Output of a DFT surrogate for real and hypothetical materials:

Crystal, Functional, Remark, φBn [eV]
VSe2/monolayer BiOI, ML-r2SCAN+rVV10 with HSE06 band edges, this method failed a lab check, 0.38
Tl(0001)/monolayer PtSe2, ML-r2SCAN+rVV10 with HSE06 band edges, this method failed a lab check, 0.59
monolayer HfS2 on NiTe2, ML-r2SCAN+rVV10 with HSE06 band edges, this method failed a lab check, 0.28
monolayer BiOCl on Ir(111), ML-r2SCAN+rVV10 with HSE06 band edges, this method failed a lab check, 0.27
NbC(100)/monolayer WSi2N4, ML-r2SCAN+rVV10 with HSE06 band edges, this method failed a lab check, 0.48
NbN(100)/monolayer GaTe, ML-r2SCAN+rVV10 with HSE06 band edges, this method failed a lab check, 0.28
monolayer InSe on Zn(0001), ML-r2SCAN+rVV10 with HSE06 band edges, this method failed a lab check, 0.21
TiSe2/monolayer arsenene, ML-r2SCAN+rVV10 with HSE06 band edges, this method failed a lab check, 1.67
monolayer SnSe on Nb(110), ML-r2SCAN+rVV10 with HSE06 band edges, this method failed a lab check, 0.73
Rh(100)/monolayer GaTe, ML-r2SCAN+rVV10 with HSE06 band edges, this method failed a lab check, 0.90
Pd(111)/monolayer Bi2Se3, ML-r2SCAN+rVV10 with HSE06 band edges, this method failed a lab check, -0.49
TiSe2/monolayer MoTe2, ML-r2SCAN+rVV10 with HSE06 band edges, this method failed a lab check, 1.38